Estimates, from a fitted model

Columns: ML-estimated cell parameter c [Å]; ML-estimated coefficient of thermal expansion [10⁻⁶/K]; ML-estimated average atomic volume [Å^3]; ML-estimated melting point [K]
Pr$_{26}$Ru$_{8}$Pb$_{9}$ (P4/mbm) | 6.59 12.5 28.6 1201
YbCd$_{0.97}$Ti$_{0.03}$Sn (P$\bar{6}$2m) | 5.51 18.3 25.6 1195
Co$_{0.9024}$Mn$_{0.0576}$Ta$_{3}$S$_{6}$ (P6$_{3}$22) | 12.51 11.1 17.27 1652
AsCs6CN3F6 (R-3m) | 16.67 30.4 24.0 717
Tb2FeGe2Au4 (I4/mmm) | 7.10 15.2 18.65 1311
Sr$_{6}$Li$_{2}$Nb$_{2}$P$_{2}$O$_{17}$ (P$\bar{3}$m1) | 8.69 13.9 12.89 1763
Ce$_{3}$Ge$_{2}$Sn (P6$_{3}$/mmc) | 9.63 13.9 27.6 1673
Na2Mg3SiAs4 (P-3m1) | 8.86 17.2 23.1 1319
YFeTeO$_{6}$ (P$\bar{3}$) | 6.65 6.0 12.25 1702
Sr$_{2}$Fe$_{3}$O$_{7}$ (P6$_{3}$/mmc) | 9.48 9.5 12.74 1734
ZrRh$_{3}$C$_{7}$ (R$\bar{3}$c) | 11.10 7.6 10.89 1707
BaFe$_{1.6}$Co$_{0.4}$As$_{2}$ (I4/mmm) | 13.65 13.6 20.4 1537
Cs$_{4}$MnCl$_{6}$ (R$\bar{3}$c) | 14.50 33.3 34.9 840
Ce$_{3}$Fe$_{0.1}$Ga$_{0.8}$Al$_{0.8}$S$_{7}$ (P6$_{3}$) | 6.74 10.9 23.1 1696
Sb0.6S0.4 (R-3m) | 32.93 15.9 25.9 876
Ga2(CCs2)3 (R-3c) | 14.44 29.6 36.1 792